Machine-learning estimates, not calculations

compound  theory  remark  work of separation W_sep [J/m^2]
cubic FeNi₃(111)/tetragonal ZrO₂(001) interface  estimated r2SCAN+rVV10  this method failed a lab check: work of separation  1.65
tetragonal In(101)/orthorhombic YGe(001) interface  estimated r2SCAN+rVV10  -  1.35